Estimated by a model fitted to DFT

When the Ti3AlN (100)/LaZn (110) interface is calculated with ML-estimated r2SCAN+rVV10, the work of separation is 2.15 J/m².
We ran ML-estimated r2SCAN+rVV10 on I4/mcm Zr2Si(101) on C2/m Ni3Sn4(20-1) and found that its work of separation is 3.03 J/m².